Q: What does ML-r2SCAN meta-GGA give for the silicon(001)/Rh3Te2 interface, with Mg segregation?
A: The interface energy is -0.71 J/m².

Q: What does ML-r2SCAN+rVV10 give for amorphous Zn60Al18Sn15Si7 oxide (remark: a learned potential made the glass)?
A: The formation energy is -2.04 eV/atom.

Q: What does ML-r2SCAN meta-GGA give for Ba4Be4Si19 (space group P42mc)?
A: The electronic permittivity by r2SCAN is 15.2.

Task: estimate the ML-r2SCAN meta-GGA result for the Ga2MgC2(01-12) surface (space group P3m1).
Answer: surface energy 1.41 J/m2

Q: What does ML-r2SCAN meta-GGA give for In2RuSc6 (space group P-62m)?
A: The plasma frequency is 2.36 eV.

Q: What does ML-r2SCAN meta-GGA give for MgNa2SiSe4 (space group C2)?
A: The formation energy is -1.10 eV/atom.

Task: estimate the ML-r2SCAN meta-GGA result for aluminum tungsten hafnium oxide glass (W/(Al+W+Hf) = 0.16, Hf/(Al+W+Hf) = 0.12) (remark: a learned potential made the glass).
Answer: static dielectric constant 10.1

Task: estimate the ML-r2SCAN meta-GGA result for Rh3Fe2Cr6ScS16 (space group Fd-3m).
Answer: plasma frequency 1.00 eV

Task: estimate the ML-HSE06 with spin–orbit coupling result for the aluminum arsenide–GaP0.875Sb0.125 heterointerface, strained to GaAs (001) (remark: this method failed a lab check).
Answer: hole barrier from the first layer into the second -0.48 eV

Q: What does ML-HSE06 hybrid DFT give for a substitutional Mg impurity at the Al site in Sr6ScAlB6O18 (space group R-3) (remark: further charges may be stable)?
A: The transition level above valence band (0/-1) is 0.64 eV.

Task: estimate the ML-r2SCAN+rVV10 with HSE06 band edges result for P6/mmm YCu5(0001) on Fd-3m Ag2MoO4(111) (remark: this method failed a lab check).
Answer: electron barrier 1.15 eV

Q: What does ML-r2SCAN+rVV10 give for the SnHgAg2Se3S(100) surface (space group Cm)?
A: The surface energy is 0.35 J/m2.

Q: What does an ML model of a dielectric-dependent hybrid with spin–orbit coupling give for the β-Ga1.75Al0.25O3–β-Ga2O3 heterointerface, strained to β-Al0.75Ga1.25O3 (010) (remark: this method failed a lab check)?
A: The electron barrier from the first layer into the second is -0.26 eV.

Q: What does ML-r2SCAN+U give for Li12Cu4NbO32H4P7 (space group P1)?
A: The estimated band gap is 2.09 eV.

Task: estimate the ML-r2SCANh result for HfGe2N4 (space group Pnma).
Answer: electronic permittivity 6.01

Task: estimate the ML-r2SCAN with HSE06 band edges result for the 3C-SiC(110)/TaPt3 interface (remark: this method failed a lab check).
Answer: electron barrier 0.67 eV

Q: What does ML-r2SCAN+U+rVV10 give for the InFeYO4(10-1) surface (space group Cm)?
A: The ionization potential is 4.24 eV.

Task: estimate the ML model of a dielectric-dependent hybrid with spin–orbit coupling result for the β-AlGaO3–β-Ga0.5Al1.5O3 heterointerface, strained to β-Al1.25In0.25Ga0.5O3 (001) (remark: this method failed a lab check).
Answer: hole barrier from the first layer into the second 0.17 eV

Task: estimate the ML model of the study of adsorption in HSE06 (starting from r2SCAN's structures) result for the LuAsSe4(100) surface (space group I4_1/amd).
Answer: adsorption energy of H by HSE06 0.32 eV

Q: What does ML-r2SCAN+rVV10 with HSE06 band edges give for nickel disilicide (110) on calcium sulfide (100) (remark: this method failed a lab check)?
A: The electron barrier is 1.56 eV.

Q: What does ML-r2SCAN+rVV10 give for yttrium hafnium aluminum oxide glass (Hf/(Y+Hf+Al) = 0.38, Al/(Y+Hf+Al) = 0.16) (remark: a learned potential made the glass)?
A: The density is 6.67 g/cm³.

Q: What does ML-r2SCAN+rVV10 with HSE06 band edges give for the Te self-interstitial in zinc indium telluride (space group Pnnm) (remark: further charges may be stable)?
A: The transition level above valence band (0/-1) is 1.29 eV.

Q: What does ML-HSE06 hybrid DFT give for Bi2RhMg2 (space group I4_1/amd)?
A: The estimated band gap is 0.00 eV.

Task: estimate the ML-r2SCAN meta-GGA result for the Hf4Zn5Si6Pb5O30(001) surface (space group Cmcm).
Answer: surface energy 0.94 J/m2

Q: What does ML-r2SCAN meta-GGA give for AgNbO3 (space group C2/c)?
A: The electron effective mass is 1.75 m_e.

Task: estimate the ML-r2SCAN+rVV10 result for the (001) surface of RbCeTiS4 (space group P21/m).
Answer: ionization potential 2.56 eV

Task: estimate the ML-r2SCAN meta-GGA result for a-SiO2/a-HfO2 (oxide layer: 75% Sn + 25% Ba) (remark: a learned potential made the glass; this method failed a lab check; the HfO2 is largely crystalline).
Answer: threshold shift -0.442 V

Q: What does ML-r2SCAN meta-GGA give for the (0001) surface of RbK2Pt8 (space group P63/mmc)?
A: The work function is 2.61 eV.

Q: What does ML-r2SCAN+rVV10 give for Cu3Al(021)/BaCu2S2(100) (remark: this method failed a lab check)?
A: The work of separation is 1.94 J/m².

Q: What does ML-HSE06 hybrid DFT give for Si-Se-Sb-Ge-Te glass (22 at.% Se, 19 at.% Sb, 12 at.% Ge and 4 at.% Te, balance Si) (remark: a learned potential made the glass)?
A: The estimated gap without tail states is 1.62 eV.

Task: estimate the ML-r2SCAN meta-GGA result for the (10-12) surface of Hf3Nb2Ga3 (space group P63/mcm).
Answer: work function 4.19 eV

Q: What does ML-r2SCAN+rVV10 with HSE06 band edges give for the Ba2ZnN2(001)/gadolinium indate (11-20) heterointerface (remark: 4f levels left out)?
A: The valence offset (film less substrate) is 2.57 eV.